Estimated by a model fitted to DFT

ML-estimated HSE06 predicts that Cd on Hf's site next to interstitial Mn in monoclinic HfO2 [P21/c] has a binding energy Eb for Cd(Hf)′′ + Mn(i)•••• ⇌ (Cd(Hf)-Mn(i))•• (energy cost of separating the pair) of 2.86 eV.
estimated HSE06 predicts that Li on Al's site next to Li on Al's site in alpha-Al2O3 [R-3c] (remark: shallow levels aren't counted) has a charge-state transition level (-/0) under the CBM of 6.6 eV.
ML-predicted HSE06 gives the bismuth–magnesium complex (Bi(C)–Mg(Si)) in 4H-silicon carbide a binding energy Eb for Bi(C)• + Mg(Si)• ⇌ (Bi(C)-Mg(Si))•• (energy cost of separating the pair) of 2.07 eV.